formula  method  unrelaxed work of adhesion [J/m^2]
Tl (10-10)/arsenene monolayer  ML-r2SCAN+rVV10  0.4
Au (100)/MoTe2 monolayer  ML-r2SCAN+rVV10  0.9
Cd (0001)/SnS2 monolayer  ML-r2SCAN+rVV10  0.5
VN (100)/α-In2Se3 monolayer (octahedral In down)  ML-r2SCAN+rVV10  0.8
Td-WTe2/SnSe2 monolayer  ML-r2SCAN+rVV10  0.3
monolayer MoTe2 on ZrTe2  ML-r2SCAN+rVV10  0.3
Cu (110)/MoSi2N4 monolayer  ML-r2SCAN+rVV10  0.5
HfTe2/WSe2 monolayer  ML-r2SCAN+rVV10  0.3
monolayer WSe2 on TiN(100)  ML-r2SCAN+rVV10  0.6
Ga (010)/MoS2 monolayer  ML-r2SCAN+rVV10  0.5
monolayer InSe on NiSi2(110)  ML-r2SCAN+rVV10  0.3
Pt3Sn (111)/α-In2Se3 monolayer (octahedral In down)  ML-r2SCAN+rVV10  1.1